Estimates, from a fitted model

# ML-estimated bulk modulus [gigapascals]; ML-estimated Debye temperature [K]; ML-estimated volume per atom [Å³]
EuPt3S4 [Pm-3]: 123, 232, 18.7
BaFe4Bi12: 56, 158, 26
GaYO2: 101, 362, 15.0
orthorhombic NbTl3S4 [No. 62]: 22.8, 132, 28
CuNiO2 [P4/mmm]: 149, 450, 9.7
hexagonal In0.4042Ga0.1348Nb3Te4 [No. 176]: 74, 220, 25
Fe2PbGe2O8: 87, 363, 13.0
LiSr2P3O10: 68, 455, 12.9
Ce2As5Cl21: 11.5, 163, 29
Er2Se7SrTb2: 63, 231, 26
In1.8Ge0.2Cu: 75, 233, 19.7
NiAsO4: 90, 437, 11.3
InLiTi4O8: 143, 549, 11.3
Co5Fe41: 158, 442, 11.8
tetragonal K2TeI4 [No. 123]: 9.9, 113, 44
NiP2O6: 81, 557, 11.4